Estimated by a model fitted to DFT

[ML-predicted r2SCAN+rVV10] cubic LaMg(110) on top of cubic yttrium platinum antimonide (110) (remark: this method failed a lab check: work of separation): ideal work of separation = 1.93 J/m²
[ML-predicted r2SCAN+rVV10] hexagonal Nb3Se4(11-20) on top of tetragonal indium(110): ideal work of separation = 0.57 J/m²
[ML-predicted r2SCAN+rVV10] rhombohedral nickel subsulfide (10-11) on top of hexagonal Hf3Al3C5(0001): ideal work of separation = 2.49 J/m²
[ML-predicted r2SCAN+rVV10] rhombohedral nickel subsulfide (21-31) on top of rhombohedral KYS2(10-14) (remark: this method failed a lab check: work of separation): ideal work of separation = 0.81 J/m²
[ML-predicted r2SCAN+rVV10] cubic copper(110) on top of hexagonal Nb3Se4(11-20): ideal work of separation = 1.26 J/m²
[ML-predicted r2SCAN+rVV10] tetragonal calcium tungstate (001) on top of tetragonal strontium tungstate (001): ideal work of separation = 1.46 J/m²
[ML-predicted r2SCAN+rVV10] R-3m KLuS2(10-14) on Pm-3m SrTiO3(110): ideal work of separation = 0.75 J/m²
[ML-predicted r2SCAN+rVV10] hexagonal Nb2AlC(0001) on top of cubic strontium oxide (100) (remark: this method failed a lab check: work of separation): ideal work of separation = 1.18 J/m²
[ML-predicted r2SCAN+rVV10] hexagonal technetium(10-10) on top of cubic zinc telluride (100) (remark: this method failed a lab check: work of separation): ideal work of separation = 1.83 J/m²
[ML-predicted r2SCAN+rVV10] cubic gold(100) on top of cubic mercuric fluoride (111) (remark: this method failed a lab check: work of separation): ideal work of separation = 0.9 J/m²
[ML-predicted r2SCAN+rVV10] tetragonal copper dialuminide (110) on top of cubic FeNi3(111): ideal work of separation = 4.1 J/m²
[ML-predicted r2SCAN+rVV10] Pm-3m ScAl3(100) on I-4 ZnIn2Se4(001) (remark: this method failed a lab check: work of separation): ideal work of separation = 1.49 J/m²
[ML-predicted r2SCAN+rVV10] trigonal platinum diselenide (0001) on top of hexagonal tungsten diselenide (0001) (remark: this method failed a lab check: work of separation): ideal work of separation = 0.33 J/m²
[ML-predicted r2SCAN+rVV10] lanthanum aluminate (10−14) covered by rhodium(001) (remark: this method failed a lab check: a work of adhesion's change between two substrates): ideal work of separation = 1.71 J/m²
[ML-predicted r2SCAN+rVV10] I4/mmm K2UO4(001) on Pnma CaSc2O4(001): ideal work of separation = 0.56 J/m²
[ML-predicted r2SCAN+rVV10] hexagonal Ta3AlC2(0001) on top of orthorhombic lead(II) oxide (100) (remark: this method failed a lab check: work of separation): ideal work of separation = 1.14 J/m²
[ML-predicted r2SCAN+rVV10] TiAl(101) on SrF2(111) (fluorite structure) (remark: this method failed a lab check: a work of adhesion's change between two substrates): ideal work of separation = 0.49 J/m²
[ML-predicted r2SCAN+rVV10] Im-3m W(100) on I4/mmm Ca4Bi2O(001) (remark: this method failed a lab check: work of separation): ideal work of separation = 1.59 J/m²
[ML-predicted r2SCAN+rVV10] Fm-3m Co(110) on Pm-3m LaPb3(110): ideal work of separation = 2.57 J/m²
[ML-predicted r2SCAN+rVV10] Pm-3m NbRh3(100) on Fm-3m SnF3(100) (remark: this method failed a lab check: work of separation): ideal work of separation = 1.29 J/m²
[ML-predicted r2SCAN+rVV10] hexagonal niobium nitride (10-10) on top of rhombohedral KNdTe2(0001) (remark: this method failed a lab check: work of separation): ideal work of separation = 0.43 J/m²
[ML-predicted r2SCAN+rVV10] monoclinic strontium dialuminate (001) on top of cubic CsHgF3(110): ideal work of separation = 2.04 J/m²
[ML-predicted r2SCAN+rVV10] tetragonal tantalum dioxide (100) on top of cubic V3Ge(111): ideal work of separation = 2.27 J/m²
[ML-predicted r2SCAN+rVV10] P63/mmc Ti2AlN(0001) on Fm-3m LaS(100): ideal work of separation = 2.1 J/m²